Approximate values from a learned model for known or invented materials (not simulated directly).

Within ML-r2SCAN+rVV10 with HSE06 band edges, Cmcm NiB(111) on F-43m Li2AgSb(110) (remark: this method failed a lab check) is found to have an electron barrier of 0.90 eV.